Estimates, from a fitted model

Each compound, then its ML-estimated band gap E_g [eV]
In₁.₉₈Ga₀.₀₂S₃ (Imm2, orthorhombic), 2.21
BaTeRuO₆, 1.19
CaMg₂Tl₂Sb₄, 0.37
Hg₃AsSe₄Cl (P6₃mc, hexagonal), 2.15
RbCdAs (P63/mmc), 0.47
Ag₂InAlSe₄, 1.88
Sr4Nb4CoO15, 2.66
TbSbO₄, 4.09
Cs₂ZnO₂, 3.82
BaFe₀.₀₄O₃Sn₀.₉₆, 2.92
ZnIn₄Sb₄Se, 0.45
EuNa₂GeS₄, 2.55
Si₃BiP₂, 1.04
CaAl₄Fe₀.₁₅Ni₀.₈₅O₈, 3.95
Tb₂Ba₇Sn₃S₁₂Se₄, 2.33
Ag₂NaAlF₆, 4.75